Machine-learning estimates, not calculations

YH2 (111)/InAs (100) stack
functional: ML-predicted r²SCAN+rVV10
remark: this method failed a lab check: work of separation
ideal work of separation: 1.44 J/m^2